Estimates, from a fitted model

Keep in mind that the ML-estimated E_g of Ca5Cs2As2Se8S is 2.46 eV.

Keep in mind that the ML-estimated E_g of ZnCs4Sb2Cl12 is 2.83 eV.

Keep in mind that the ML-estimated E_g of Cu2CdGeS0.87Se3.13 is 1.48 eV.

Keep in mind that the ML-estimated E_g of Sr4CNbO8 is 4.36 eV.

Keep in mind that the ML-estimated E_g of La3AgSn0.95Ge0.05Se7 is 1.92 eV.

Keep in mind that the ML-estimated E_g of InBa3ClO4 is 3.50 eV.

Keep in mind that the ML-estimated E_g of TiK4Se4 is 3.01 eV.

Keep in mind that the ML-estimated E_g of GeNaSe2 is 2.08 eV.

Keep in mind that the ML-estimated E_g of AgTa0.01Sb0.99TiO4 (Imma) is 2.59 eV.

Keep in mind that the ML-estimated E_g of K0.88Na0.12AsSe2 is 1.73 eV.

Keep in mind that the ML-estimated E_g of Ge0.97Ti0.0188Hf0.0012Bi0.02Te is 0.65 eV.

Keep in mind that the ML-estimated E_g of Sb1.2P1.8IO4 is 2.86 eV.